compound  functional  remark  unrelaxed work of adhesion [J/m2]
crystalline scandium on top of zirconia  ML-r²SCAN  a learned potential made the glass  5.22